# ML estimates for materials that may not exist (not simulated directly)

At the ML model of a dielectric-dependent hybrid + SOC level, the AgNbO3/LaGaO3 heterojunction on GdScO3(001) (remark: this method failed a lab check) shows a CBO (LaGaO3 − AgNbO3) of 2.52 eV.